These calculated values have been blurred a little, so none is exact

| Crystal | Space group | Case | Functional | Remark | Result |
|---|---|---|---|---|---|
| zinc-blende GaAs | - | substitutional O on the As sublattice beside O at an As site | approximate HSE06 | the host may rearrange around O_As–O_As(0) | transition level above valence band (+2/0) 0.44 eV |
| 4H-SiC | - | Mg_Si-Ti_Si pair | approximate HSE06 | - | E(+1/0) − E_VBM 0.44 eV |
| monoclinic HfO2 | - | Sr on the Hf site beside La in place of one Hf atom | approximate HSE06 | the host may rearrange around La_Hf–Sr_Hf(0); the host may rearrange around La_Hf–Sr_Hf(-1) | location of ε(0/-1) above the valence band edge 0.66 eV |
| monoclinic Ga2O3 | - | Sn at a site normally held by Ga adjacent to a vacancy on the Ga sublattice | approximate HSE06 | Sn_Ga–v_Ga can rearrange into a lower defect | transition level above valence band (0/-2) 1.78 eV |
| wurtzite AlN | - | B on Al's site next to a vacancy of N | approximate HSE06 | B_Al–v_N can rearrange into a lower defect | thermodynamic charge transition level (+2/+1) from the valence band 1.49 eV |
| zinc-blende SiGe | F-43m | Ga at a site normally held by Si in the first coordination shell of Ga at a site normally held by Si, an ordered alloy | approximate HSE06 | - | transition level above valence band (-1/-2) -0.28 eV |
| α-quartz SiO2 | - | C atom occupying a Si site next to a vacancy on the Si site | approximate HSE06 | C_Si–v_Si(-2) has rearranged away from the named sites; the host may rearrange around C_Si–v_Si(-2); C_Si–v_Si(-2) may not be converged; C_Si–v_Si(-3) may not be converged; C_Si–v_Si can rearrange into a lower defect | transition level above valence band (-2/-3) 5.84 eV |
| β-Si3N4 | - | B_Si substitution next to substitutional C on the Si sublattice | approximate HSE06 | - | E(+1/0) − E_VBM 0.38 eV |
| wurtzite GaN | - | Ga monovacancy paired with substitutional Cd on the Ga site at nearest-neighbour distance | approximate HSE06 | Cd_Ga–v_Ga(+2) can rearrange into a lower defect; the host may rearrange around Cd_Ga–v_Ga(+2); Cd_Ga–v_Ga(+1) can rearrange into a lower defect; the host may rearrange around Cd_Ga–v_Ga(+1); Cd_Ga–v_Ga can rearrange into a lower defect | +2/+1 thermodynamic level (from VBM) 0.12 eV |
| diamond | - | complex of aluminum at a carbon site and substitutional phosphorus on the carbon sublattice | approximate HSE06 | - | location of ε(+2/+1) above the valence band edge -0.49 eV |
| α-Al2O3 | - | Si_Al substitution next to substitutional yttrium on the aluminum sublattice | approximate HSE06 | - | +1/-1 thermodynamic level (from VBM) 6.58 eV |
| bulk hexagonal BN | - | silicon in place of one boron atom | approximate HSE06 | - | transition level above valence band (0/-1) 4.33 eV |
| Hf0.5Zr0.5O2 in hafnia's polar orthorhombic form, with Hf and Zr in alternate (001) planes | - | Ga_Hf substitutional defect and Ti on the Hf sublattice side by side | approximate HSE06 | - | location of ε(0/-1) above the valence band edge 0.35 eV |
| zinc-blende GaSb | F-43m | hydrogen interstitial beside tellurium at an antimony site | approximate HSE06 | the host may rearrange around Te_Sb–H_i(0); at or just beyond a band edge in HSE06 | E(+2/0) − E_VBM 0.02 eV |